Machine-learning estimates, not calculations

| Formula | Space group | Case | Theory | Remark | Result |
|---|---|---|---|---|---|
| corundum (Al$_{2}$O$_{3}$) | - | Ge at the Al position neighboring Cd at the Al position ($\mathrm{Ge_{Al}}$–$\mathrm{Cd_{Al}}$) | estimated HSE06 | - | binding energy (positive if they attract) (between neutral defects) 5.55 eV |
| InGaZnO$_{4}$ | P2/m | Zr at the Zn position neighboring Li at the Ga position ($\mathrm{Zr_{Zn}}$–$\mathrm{Li_{Ga}}$), ordered alloy | surrogate HSE06 | - | binding energy (positive if they attract) (between neutral defects) 5.71 eV |
| HfSiO4 | I41/amd | Be on Si's site next to Mo on Hf's site | ML-HSE06 | - | binding energy (positive if they attract) (Be_Si(-2) + Mo_Hf(+1) → Be_Si–Mo_Hf(-1)) 1.1 eV |
| HfO$_{2}$ | Pca2$_{1}$ | W at the Hf position neighboring Lu at the Hf position ($\mathrm{W_{Hf}}$–$\mathrm{Lu_{Hf}}$) | ML-HSE06 | shallow levels aren't counted | transition level above valence band (-5/-7) 5.9 eV |
| CuAu-I ordered InGaAs$_{2}$ | - | Ti at the Ga position neighboring N at the As position ($\mathrm{Ti_{Ga}}$–$\mathrm{N_{As}}$), ordered alloy | ML-predicted HSE06 | - | binding energy (positive if they attract) (Fermi level at mid-gap) 0.07 eV |
| C-type Sc$_{2}$O$_{3}$ | - | Zr at the Sc position neighboring Hf at the Sc position ($\mathrm{Zr_{Sc}}$–$\mathrm{Hf_{Sc}}$) | ML-predicted HSE06 | shallow levels aren't counted | transition level above valence band (0/-1) 5.37 eV |
| 4H-SiC | P63mc | Cl on C's site next to Cl on C's site | ML-estimated HSE06 | shallow levels aren't counted | transition level above valence band (+4/+3) 1.36 eV |
| C | Fd-3m | Te on C's site next to interstitial K | surrogate HSE06 | shallow levels aren't counted | transition level above valence band (+2/+1) 2.08 eV |
| WC-type TaN | - | In–vacancy pair moving on the N sublattice | ML-r²SCAN | - | migration barrier 5.43 eV |
| hexagonal GaN | - | C interstitial neighboring Hf at the Ga position ($\mathrm{C_{i}}$–$\mathrm{Hf_{Ga}}$) | ML-estimated HSE06 | shallow levels aren't counted | transition level below conduction band (+1/0) 0.96 eV |
| zinc-blende ZnSe | F$\bar{4}$3m | Mg at the Zn position neighboring Li at the Zn position ($\mathrm{Mg_{Zn}}$–$\mathrm{Li_{Zn}}$) | ML-HSE06 | - | binding energy (positive if they attract) (Li_Zn(-1) + Mg_Zn(0) + h⁺ → Li_Zn–Mg_Zn(0)) 0.04 eV |
| rutile GeO2 | P42/mnm | K on Ge's site next to Ta on Ge's site | ML-estimated HSE06 | - | binding energy (positive if they attract) (K_Ge(+1) + Ta_Ge(+1) → K_Ge–Ta_Ge(+2)) 0.2 eV |
| 2H-MoS$_{2}$ | P6$_{3}$/mmc | S vacancy neighboring Br at the S position ($\mathrm{V_{S}}$–$\mathrm{Br_{S}}$) | estimated HSE06 | - | binding energy (positive if they attract) (Fermi level at the conduction band's bottom) 0.83 eV |
| YF3 | Pnma | Br migration by the interstitial mechanism, orthorhombic, charge -1 | ML-predicted HSE06 | - | migration barrier 0.83 eV |
| cubic BAs | - | Zr at the B position neighboring Ag at the B position ($\mathrm{Zr_{B}}$–$\mathrm{Ag_{B}}$) | estimated HSE06 | - | binding energy (positive if they attract) (Ag_B(-1) + Zr_B(+1) → Ag_B–Zr_B(0)) 0.65 eV |
| tetragonal SrTiO3 | I4/mcm | Mg on Ti's site next to interstitial Be | surrogate HSE06 | - | binding energy (positive if they attract) (between neutral defects) 5.7 eV |
| zinc-blende GaP | F$\bar{4}$3m | F interstitial neighboring Mg at the Ga position ($\mathrm{F_{i}}$–$\mathrm{Mg_{Ga}}$) | ML-estimated HSE06 | shallow levels aren't counted | transition level below conduction band (0/-2) 1.38 eV |
| β-Si$_{3}$N$_{4}$ | - | N vacancy neighboring Sn at the Si position ($\mathrm{V_{N}}$–$\mathrm{Sn_{Si}}$) | ML-estimated HSE06 | shallow levels aren't counted | transition level above valence band (-1/-3) 4.58 eV |
| rutile TiO$_{2}$ | P4$_{2}$/mnm | S at the O position neighboring Ge at the Ti position ($\mathrm{S_{O}}$–$\mathrm{Ge_{Ti}}$) | estimated HSE06 | shallow levels aren't counted | transition level above valence band (+6/+4) 1.16 eV |
| 2H-WSe$_{2}$ | P6$_{3}$/mmc | Re at the W position neighboring Al at the W position ($\mathrm{Re_{W}}$–$\mathrm{Al_{W}}$) | ML-HSE06 | - | binding energy (positive if they attract) (Fermi level at the valence band's top) 0.28 eV |
| BN | F$\bar{4}$3m | Si at the B position neighboring C at the N position ($\mathrm{Si_{B}}$–$\mathrm{C_{N}}$) | surrogate HSE06 | shallow levels aren't counted | transition level above valence band (+1/0) 0.26 eV |
| zinc-blende InP | - | Be at the In position neighboring B at the In position ($\mathrm{Be_{In}}$–$\mathrm{B_{In}}$) | surrogate HSE06 | - | binding energy (positive if they attract) (B_In(0) + Be_In(-1) → B_In–Be_In(-1)) -0.16 eV |
| alpha-quartz SiO$_{2}$ | P3$_{2}$21 | Mg at the Si position neighboring Be at the Si position ($\mathrm{Mg_{Si}}$–$\mathrm{Be_{Si}}$) | ML-estimated HSE06 | shallow levels aren't counted | transition level above valence band (-2/-3) 4.67 eV |
| rutile SnO$_{2}$ | P4$_{2}$/mnm | F interstitial neighboring Sc at the Sn position ($\mathrm{F_{i}}$–$\mathrm{Sc_{Sn}}$) | ML-predicted HSE06 | - | binding energy (positive if they attract) (Sc_Sn(0) + F_i(0) → Sc_Sn–F_i(0)) 1.01 eV |
| wurtzite ZnO | - | interstitial Ni ($\mathrm{Ni_{i}}$) diffusion, neutral | ML-predicted HSE06 | - | migration barrier 0.75 eV |
| bixbyite Y$_{2}$O$_{3}$ | - | interstitial vanadium diffusion, neutral | ML-estimated r²SCAN | - | migration barrier 1.71 eV |
| m-ZrO$_{2}$ | - | Fe interstitial neighboring the F interstitial ($\mathrm{Fe_{i}}$–$\mathrm{F_{i}}$) | surrogate HSE06 | shallow levels aren't counted | transition level above valence band (+2/+1) 1.86 eV |
| wurtzite BeO | - | I–vacancy pair moving on the O sublattice, +1 charge state | surrogate r²SCAN | - | migration barrier 5.02 eV |
| zinc-blende SiGe | F-43m | N on Si's site next to interstitial F, an ordered alloy | ML-predicted HSE06 | shallow levels aren't counted | transition level above valence band (0/-1) 0.99 eV |
| diamond-cubic Ge | - | P–vacancy pair moving on the Ge sublattice, +1 charge state | surrogate HSE06 | - | migration barrier 1.53 eV |
| 2H-WS$_{2}$ | - | Li interstitial neighboring In at the W position ($\mathrm{Li_{i}}$–$\mathrm{In_{W}}$) | ML-HSE06 | shallow levels aren't counted | transition level above valence band (0/-1) 0.12 eV |
| wurtzite AlN | P6$_{3}$mc | Fe interstitial neighboring Te at the N position ($\mathrm{Fe_{i}}$–$\mathrm{Te_{N}}$) | ML-estimated HSE06 | shallow levels aren't counted | transition level below conduction band (+3/+2) 4.86 eV |